Estimated by a model fitted to DFT

Nb₂Se(001) on top of Yb₃Si₅(101̄1) | ML-estimated r²SCAN+rVV10 | work of separation 1.5 J/m²
P-4m2 InGaAs2(100) [zincblende (110)] on P213 RuSi(110) | ML-estimated r²SCAN+rVV10 | work of separation 1.9 J/m²
LaB₆(111) on top of ThRh₃(111) | ML-estimated r²SCAN+rVV10 | work of separation 4.2 J/m²
Co₂AlSi₂(011̄1) on top of TaAs(103) | ML-estimated r²SCAN+rVV10 | work of separation 1.9 J/m²
scheelite-type BaWO₄(001) with a Ce(001) overlayer | ML-estimated r²SCAN+rVV10 (remark: this method failed a lab check: a work of adhesion's change between two substrates) | work of separation 1 J/m²
Ti-terminated 211 MAX-type Ti₂GaC(0001) with a Be(0001) overlayer | ML-estimated r²SCAN+rVV10 (remark: this method has passed no lab check, and failed one on pairs that react) | work of separation 4.4 J/m²
NbB₂(101̄1) on top of GdAlO₃(001) | ML-estimated r²SCAN+rVV10 (remark: this method failed a lab check: work of separation) | work of separation 1.6 J/m²
NiAl(110) on top of AlGaAs₂(112) [zincblende (110)] | ML-estimated r²SCAN+rVV10 (remark: this method failed a lab check: work of separation) | work of separation 1.5 J/m²
ThSe(100) on top of bcc W(110) | ML-estimated r²SCAN+rVV10 | work of separation 2.6 J/m²
YP(100) on top of PtCoO₂(0001) | ML-estimated r²SCAN+rVV10 | work of separation 4.1 J/m²
Cu(001) on GaN(10−10) (wurtzite structure) | ML-estimated r²SCAN+rVV10 (remark: this method failed its lab check) | work of separation 2.1 J/m²
Ni₂Ge(001) on top of IrO₂(110) | ML-estimated r²SCAN+rVV10 | work of separation 2.8 J/m²
Ni₃B(010) on top of YAg(110) | ML-estimated r²SCAN+rVV10 | work of separation 3.9 J/m²
NiAl(110) on top of Nb₂Se₉(001) | ML-estimated r²SCAN+rVV10 (remark: this method failed a lab check: work of separation) | work of separation 1.2 J/m²
LaSF(001) on top of SrP(101̄0) | ML-estimated r²SCAN+rVV10 | work of separation 0.9 J/m²
SrSn(111) on top of CuAl(001) | ML-estimated r²SCAN+rVV10 | work of separation 1.8 J/m²
SrPd₂(100) on top of Nb₃Sn(110) | ML-estimated r²SCAN+rVV10 | work of separation 3.4 J/m²
B₆As(0001) on top of LiO(0001) | ML-estimated r²SCAN+rVV10 | work of separation 5.5 J/m²
YbHg(110) on top of Sb₂Te₂Se(0001) | ML-estimated r²SCAN+rVV10 (remark: this method failed a lab check: work of separation) | work of separation 1.1 J/m²
NbPd₃(112) on top of Te₂O₅(100) | ML-estimated r²SCAN+rVV10 (remark: this method failed a lab check: work of separation) | work of separation 2.9 J/m²
FeF₂(001) on top of MgPSe₃(0001) | ML-estimated r²SCAN+rVV10 | work of separation 0.4 J/m²
aluminium diboride-type MgB₂(101̄1) with a Ba(110) overlayer | ML-estimated r²SCAN+rVV10 (remark: this method has passed no lab check, and failed one on pairs that react) | work of separation 1.6 J/m²
Hf₃Te₂(001) on top of PdCoO₂(0001) | ML-estimated r²SCAN+rVV10 | work of separation 2.2 J/m²
TbHg(110) on top of BaSnO₃(110) | ML-estimated r²SCAN+rVV10 (remark: this method failed a lab check: work of separation) | work of separation 2.6 J/m²